Learned estimates of DFT results for real and hypothetical materials

## BaBrCuO4P in P212121, No. 19, (001) surface plane, from the bulk band edges
ML-r2SCAN meta-GGA results
ionization potential: 5.82 eV

## LiTeTl in Pnma, No. 62, (100) surface plane, from the bulk band edges
ML-r2SCAN meta-GGA results
ionization potential: 4.06 eV

## Cu3SnTa3O11 in R-3c, (01-18) surface, from the bulk band edges
ML-r2SCAN+U results
ionization potential: 5.82 eV

## IrMg2O4 in Fd-3m, No. 227, (100) surface plane, from the bulk band edges
ML-HSE06 hybrid DFT results
ionization potential: 6.59 eV

## MnNiO8V2 in P21/m, No. 11, (10-1) surface plane, from the bulk band edges
ML-r2SCAN+U results
ionization potential: 8.01 eV

## BaSiO3 (barium metasilicate) in C2/c, No. 15, (001) surface plane, from the bulk band edges
ML-HSE06 hybrid DFT results
ionization potential: 6.85 eV

## Cu2Nb3O11W in P21/m, No. 11, (12-1) surface plane, from the bulk band edges
ML-r2SCAN+U results
ionization potential: 5.57 eV

## HfNi(SeO4)2 in P-3, (0001) surface, from the bulk band edges
ML-HSE06 hybrid DFT results
ionization potential: 8.30 eV